Neural-network predictions for real and hypothetical materials (not calculations).

compound  space group  case  method  remark  result
monoclinic Zr3O7  P21/c, No. 14  oxygen on the zirconium site  ML-DD-RSH-CAM  further charges may be stable  (+/0) CTL above the VBM 1.71 eV
film of bcc W(110) on As2Te3(001)  -  -  ML-r2SCAN+rVV10 with HSE06 band edges  this method failed a lab check  electron barrier height 0.12 eV
BaSrHgSe3  Cc  -  ML-r2SCAN  -  predicted energy band gap 1.70 eV
orthorhombic PtIn3  Pnma, No. 62  indium–platinum anti-site defect pair, charge: 0  ML-r2SCAN  -  energy cost of swapping two nearby atoms 1.95 eV
Tl4Se3S  Fm-3m  -  ML-r2SCAN+rVV10  -  compression modulus 52 GPa
monoclinic ZrO2  P21/c, No. 14  (100)-oriented surface, from the bulk band edges  ML-r2SCAN  -  ionization potential (IP) 7.64 eV
Si–a-Hf0.8Y0.2O1.9 interface  -  -  ML-r2SCAN with hybrid band edges  a learned potential made the glass; this method failed a lab check  ΔEc (insulator minus the semiconductor) 1.58 eV
orthorhombic Ba3Zn2O5  Cmcm, No. 63  (312)-oriented surface, from the bulk band edges  ML-r2SCAN  -  ionization potential (IP) 3.41 eV
amorphous Si74Ti14Fe12 oxide  -  -  ML-r2SCAN+rVV10  a learned potential made the glass  mass per unit volume 2.56 g/cc
PbZrxHf1−xO3 (x = 0.25)–Ca0.5Pb0.5Hf0.25Ge0.75O3 heterointerface, (001) orientation, at the in-plane lattice constant of CaZrO3  -  -  an ML model of a dielectric-dependent hybrid+SOC  this method failed a lab check  barrier height for electrons going from the first layer to the second layer 0.43 eV
orthorhombic NaMg4N3  Cmcm, No. 63  -  ML-HSE06  -  predicted energy band gap 2.29 eV
CaMg2Sb2(0001)/YBO3(100) stack  -  -  ML-r2SCAN+rVV10 with HSE06 band edges  -  barrier height for holes going from the film to the substrate 4.43 eV
Al(001) on top of PbF2(111) (fluorite structure)  -  -  ML-r2SCAN+rVV10 with HSE06 band edges  -  electron barrier height 1.80 eV
hexagonal MnNi6Ge4  P-6m2, No. 187  (10-10)-oriented surface  ML-RPBE  -  E_ads(H) from RPBE -0.49 eV
trigonal Ba3Ta3Ti4Mn2Sn3  P3m1, No. 156  -  ML-r2SCAN  -  compression modulus 58 GPa
TiRh2Zn  P4/mmm  neutral Ti vacancy, Ti-rich  ML-r2SCAN  -  energy of formation 3.10 eV